Approximate values from a learned model for materials that may not exist (not first-principles results)

compound  symmetry  system  theory  remark  result
In0.5625Al0.4375P–AlAs0.125Sb0.875 heterointerface on a (001) GaAs substrate  -  -  ML-HSE06 + spin-orbit coupling  this method failed a lab check  hole barrier from the first layer into the second -1.31 eV
PtIr2Ga3Ti18  Pm-3  -  ML-DFT (r2SCAN)  -  plasma frequency 2.12 eV
Zr4Mn18Fe6GeAu3(211) slab  Pm-3  -  ML-DFT (r2SCAN)  -  surface energy 1.82 J/m2
Zn3Y2Se6  R3  N on Se's site  ML-r²SCAN+rVV10 with HSE06 band edges  further charges may be stable  transition level above valence band (0/-1) 0.21 eV
Sc9La3Cl4O16(100) slab  P4/mmm  from the bulk band edges  ML-DFT (r2SCAN)  -  ionization energy 5.43 eV
FeS2 (ferrous disulfide)  I4/mcm  -  ML-PBEsol + spin-orbit coupling  -  phonon-limited resistivity at 300 K 37.1 μΩ cm
InGa3(BO3)4  P21/c  -  ML-r²SCAN+rVV10  -  bulk modulus 200 GPa
Ho2PaSn3  Immm  -  ML-DFT-LDA  -  shear modulus 32.6 GPa
Mg4P6ON12  I-43m  300 K  ML-DFT (r2SCAN)  -  isotopically pure lattice thermal conductivity 39 W/(m K)
Cd0.375Mg0.625Te/GaSb on Cd0.4375Mg0.5625Te(001)  -  -  ML-HSE06 + spin-orbit coupling  this method failed a lab check  electron barrier from the first layer into the second -0.85 eV
PbO (plumbous oxide)  P4/nmm  substitutional Tl impurity at the Pb site (Tl_Pb)  ML-r²SCAN+rVV10 with HSE06 band edges  further charges may be stable  transition level above valence band (0/-1) 0.41 eV
LiBC (lithium borocarbide)  P6_3/mmc  (21-30) facet  ML-DFT (r2SCAN)  -  adsorption energy of H by r2SCAN -0.55 eV
amorphous 65SnO2·24SiO2·11ZnO  -  -  ML-r²SCAN+rVV10  a learned potential made the glass  Young's modulus 103 GPa
MoYS3  P-1  -  ML-GW (G₀W₀@HSE06)  -  estimated band gap 1.16 eV
Rh(001) on TiAl-ended Ti3AlC(001) (antiperovskite structure)  -  -  ML-r²SCAN+rVV10  this method failed a lab check  work of separation 5.26 J/m²
BiAl2P  P2_1/c  P antisite on the Al site (P_Al), under the most favorable growth conditions for the defect  ML-r²SCAN with HSE06 band edges  further charges may be stable  formation energy with Fermi level in mid gap 2.71 eV
a-Si0.69Ta0.21Y0.1O1.652N0.269  -  -  ML-DFT (r2SCAN)  a learned potential made the glass  estimated gap with tail states 3.06 eV
GaAs0.625Sb0.375–In0.1875Ga0.8125P heterointerface on a (001) GaAs substrate  -  -  ML-HSE06 + spin-orbit coupling  this method failed a lab check  hole barrier from the first layer into the second 0.91 eV
Zr3Ge2AsSeS2(113) slab  P-4m2  -  ML-DFT (r2SCAN)  -  work function 4.36 eV
amorphous Fe60P33Cr7  -  -  ML-DFT (r2SCAN)  a learned potential made the glass  density 6.61 g/cm³
Cr (elemental chromium)  Im-3m  Cu in dilute solid solution  ML-DFT (r2SCAN)  -  heat of solution from its element 0.90 eV
MoSc7N8  P4/mmm  -  ML-DFT (PBEsol)  -  energy of formation -1.90 eV/atom
C24H16Mo3N4O9  C2  -  ML-r²SCAN+rVV10  -  hole mass 10.3 m_e
KSc6Al3Si5  R-3m  (01-12) surface  ML-DFT (r2SCAN)  -  surface energy 0.99 J/m2